{"compound": "TiCl(SCl4)·H2Cl", "space_group": "P212121", "method": "ML-DFT-r2SCAN", "hole effective mass [m_e]": 8}
{"compound": "V2CrGaO6", "space_group": "R3", "method": "ML-r²SCAN+U", "hole effective mass [m_e]": 7}
{"compound": "K2PH", "space_group": "P-4m2", "method": "ML-r²SCAN+rVV10", "hole effective mass [m_e]": 3.0}
{"compound": "BaCaMgF6", "space_group": "P-31c", "method": "ML-DFT-r2SCAN", "hole effective mass [m_e]": 11}
{"compound": "Ba2Li2TeO6", "space_group": "R-3m", "method": "ML-DFT-r2SCAN", "hole effective mass [m_e]": 2.2}
{"compound": "AlMg2SbN4", "space_group": "I-4", "method": "ML-r²SCAN+rVV10", "hole effective mass [m_e]": 1.9}
{"compound": "Sc2Ni2O5", "space_group": "P21/c", "method": "ML-r²SCAN+U", "hole effective mass [m_e]": 4}
{"compound": "MnCuBa3O6", "space_group": "C2/c", "method": "ML-r²SCAN+U", "hole effective mass [m_e]": 8}
{"compound": "Sr3LaAsPb2O7", "space_group": "R-3c", "method": "ML-DFT-r2SCAN", "hole effective mass [m_e]": 1.0}
{"compound": "Ni2V2Hf15H18N2O21", "space_group": "P-1", "method": "ML-r²SCAN+U+rVV10", "hole effective mass [m_e]": 6}
{"compound": "CrGaFe2O6", "space_group": "Pna21", "method": "ML-r²SCAN+U", "hole effective mass [m_e]": 7}
{"compound": "Rb6BrCl5", "space_group": "C2/m", "method": "ML-DFT-r2SCAN", "hole effective mass [m_e]": 6}
{"compound": "Tl4SrSe7", "space_group": "Pmn21", "method": "ML-r²SCAN+rVV10", "hole effective mass [m_e]": 1.1}
{"compound": "GeHgAl2Br8", "space_group": "R-3", "method": "ML-r²SCAN+rVV10", "hole effective mass [m_e]": 5}
{"compound": "Na2Ca2SnBr12", "space_group": "P1", "method": "ML-r²SCAN+rVV10", "hole effective mass [m_e]": 7}
{"compound": "MgSi2Se5", "space_group": "I-4m2", "method": "ML-r²SCAN+rVV10", "hole effective mass [m_e]": 1.4}
{"compound": "C11H14ClNO2", "space_group": "P21", "method": "ML-r²SCAN+rVV10", "hole effective mass [m_e]": 10}
{"compound": "TiH14CdN11O7", "space_group": "I41md", "method": "ML-r²SCAN+rVV10", "hole effective mass [m_e]": 19}
{"compound": "SnZn15S16", "space_group": "P2", "method": "ML-DFT-r2SCAN", "hole effective mass [m_e]": 1.3}
{"compound": "C8H14N4O6P2", "space_group": "P-1", "method": "ML-r²SCAN+rVV10", "hole effective mass [m_e]": 8}
{"compound": "PtK4P2S8", "space_group": "P-1", "method": "ML-r²SCAN+rVV10", "hole effective mass [m_e]": 4}
{"compound": "Ac3PO3", "space_group": "C2/m", "method": "ML-DFT-r2SCAN", "hole effective mass [m_e]": 0.8}
{"compound": "Bi2AgNd2F13", "space_group": "I-4", "method": "ML-DFT-r2SCAN", "hole effective mass [m_e]": 26}
{"compound": "C14H18N4Pd2", "space_group": "P1", "method": "ML-r²SCAN+rVV10", "hole effective mass [m_e]": 8}